# Estimates from a network trained on simulations for possibly hypothetical materials

1. ordered Ba<sub>0.5</sub>Sr<sub>0.5</sub>AgTeF in P4mm, substitutional O on the F site: ML-DD-RSH-CAM (remark: further charges may be stable) (0/1-) CTL above the VBM 0.10 eV
2. silicon disulfide in I-42d, substitutional Ti on the Si site: ML-DFT-HSE06 (remark: further charges may be stable) (0/1-) CTL above the VBM 2.63 eV
3. ZnBe<sub>4</sub>Te<sub>5</sub> in Cmc2<sub>1</sub>, substitutional Pt on the Zn site: ML-r2SCAN+rVV10 with HSE06 band edges (remark: further charges may be stable) (0/1-) CTL above the VBM 1.06 eV
4. Rb2ZrAs2 in P-4m2, Zr vacancy: ML-DFT-HSE06 (remark: further charges may be stable) (0/1-) CTL above the VBM 0.79 eV
5. Pr3DyO6 in R-3, Pr vacancy: ML-PBE0 (remark: further charges may be stable; 4f levels left out) (0/1-) CTL above the VBM 1.63 eV
6. BaB<sub>2</sub>S<sub>4</sub> in P2<sub>1</sub>/c, substitutional Mg on the Ba site: ML-DD-RSH-CAM (remark: further charges may be stable) (0/1-) CTL above the VBM 3.47 eV
7. Ga2OF4 in Cc, O vacancy: ML-DFT-HSE06 (remark: further charges may be stable) (0/1-) CTL above the VBM 5.06 eV
8. BaCa<sub>2</sub>B<sub>12</sub>O<sub>21</sub> in Pm, substitutional Ti on the Ca site: ML-DFT-HSE06 (remark: further charges may be stable) (0/1-) CTL above the VBM 6.27 eV
9. strontium trisulfide in Aea2, substitutional As on the S site: ML-r2SCAN+rVV10 with HSE06 band edges (remark: further charges may be stable) (0/1-) CTL above the VBM 0.91 eV
10. Sr<sub>3</sub>Sc<sub>4</sub>O<sub>9</sub> in R-3m, interstitial Sc: ML-DD-RSH-CAM (remark: further charges may be stable) (0/1-) CTL above the VBM 5.95 eV
11. SrLaInO<sub>4</sub> in Pca2<sub>1</sub>, substitutional Pd on the La site: ML-r2SCAN with HSE06 band edges (remark: further charges may be stable) (0/1-) CTL above the VBM 1.80 eV
12. RbScO<sub>2</sub> in R-3m, substitutional Mg on the Sc site: ML-r2SCAN with HSE06 band edges (remark: further charges may be stable) (0/1-) CTL above the VBM 0.96 eV
13. CaAl<sub>2</sub>SiS<sub>6</sub> in Cmce, Si vacancy: ML-DFT-HSE06 (remark: further charges may be stable) (0/1-) CTL above the VBM 2.14 eV
14. GeS2 in I41/acd, S vacancy: ML-DD-RSH-CAM (remark: further charges may be stable) (0/1-) CTL above the VBM 3.10 eV
15. Fe<sub>2</sub>PN<sub>3</sub> in Cmc2<sub>1</sub>, interstitial N: ML-DFT-HSE06 (remark: further charges may be stable) (0/1-) CTL above the VBM 1.31 eV
16. ordered GaP<sub>0.125</sub>As<sub>0.875</sub> in F-43m, substitutional Cr on the Ga site: ML-r2SCAN with HSE06 band edges (remark: further charges may be stable) (0/1-) CTL above the VBM 0.86 eV